ML-DD-r2SCANH with spin-orbit coupling predicts that CsBeScSe$_3$ [Cmcm] has an estimated band gap of 3.0 eV.